Approximate values: calculated results with some random noise added.

Question: For Si$_{0.5}$Ge$_{0.5}$ contacted by amorphous Ti$_{0.50}$(Si,Ge)0.50 (sample 6) with P in place of Ge at site 3 of plane 4 (neighboring atoms: 1 Ge, 3 Si), what is the bulk-to-site segregation energy in approximate r²SCAN (VASP, relaxed)? Answer: about -0.64 eV.
Checked the approximate HSE06 + spin-orbit coupling bulk-to-site segregation energy for silicon contacted by amorphous Ti$_{0.50}$Si$_{0.50}$ (wide sample 6) with B in place of Si at site 5 of plane 2 (4 neighboring Si atoms) and got -0.9 eV.
As for silicon contacted by amorphous Ni$_{0.50}$Si$_{0.50}$ (sample 1) with B in place of Si at site 1 of plane 4 (4 neighboring Si atoms), the bulk-to-site segregation energy with approximate HSE06 + spin-orbit coupling comes out at -0.5 eV.
We consider the S_Si defect coordinated to 1 Co and 4 Si at site 4 in plane 2 of Si/a-Co$_{0.50}$Si$_{0.50}$ junction sample 2, for which the approximate HSE06 + spin-orbit coupling bulk-to-site segregation energy is about -1.67 eV.
Checked the approximate r²SCAN (VASP, relaxed) bulk-to-site segregation energy for Sb for Si in plane 2 (site 4, with 1 Ti and 4 Si as neighbours) at a contact of amorphous Ti0.50Si0.50 on Si, sample 15 and got about -0.46 eV.
When the C_Si defect coordinated to 3 Ti and 3 Si at site 4 in plane 2 of Si/a-Ti$_{0.50}$Si$_{0.50}$ junction sample 14 is treated with approximate r²SCAN (Ansatz, unrelaxed), the bulk-to-site segregation energy is about 0.28 eV.
Estimated bulk-to-site segregation energy for a-Ti$_{0.50}$Ge$_{0.50}$/Ge contact sample #3 with Ge-site B in the film (site #5, neighbors 5 × Ti, 3 × Ge) (approximate HSE06 (VASP, unrelaxed, k points: 2)): -0.17 eV.
Note that the approximate r²SCAN (Ansatz, on VASP's structure) bulk-to-site segregation energy for silicon contacted by amorphous Ti$_{0.50}$Si$_{0.50}$ (sample 2) with Al in place of Si at site 1 of plane 3 (4 neighboring Si atoms) is about -1.11 eV.
The approximate HSE06 + spin-orbit coupling functional places the bulk-to-site segregation energy for silicon contacted by amorphous Ti$_{0.50}$Si$_{0.50}$ (sample 2) with In in place of Si at site 4 of plane 4 (4 neighboring Si atoms) at about -0.7 eV.
In the case of silicon contacted by amorphous Ti$_{0.50}$Si$_{0.50}$ (sample 1) with Sb in place of Si at site 4 of plane 4 (4 neighboring Si atoms), the bulk-to-site segregation energy from approximate r²SCAN (VASP, relaxed) is about -0.3 eV.
For P substituting for Si in the film (site 19, 7 Ti and 2 Si neighbors) of the amorphous Ti$_{0.50}$Si$_{0.50}$/Si contact (wide sample 5), the approximate HSE06 + spin-orbit coupling bulk-to-site segregation energy is about -0.99 eV.
Modelling substitutional Sn on Si site 2 (1 Ge and 3 Si neighbors) in layer 3 of the a-Ti$_{0.33}$(Si,Ge)0.67/Si$_{0.5}$Ge$_{0.5}$ interface (sample 4) with approximate r²SCAN (VASP, relaxed), one finds that the bulk-to-site segregation energy is -0.2 eV.
